Ag(111)–1L-GaSe interface by ML-r²SCAN+rVV10 → unrelaxed separation energy per unit area 0.5 J/m²
CsPa3O2N4 (P-3m1), temperature: 300 by ML-r2SCAN → κL (avg., isotopically pure, 300 K, r2SCAN-BTE) 6 W m-1 K-1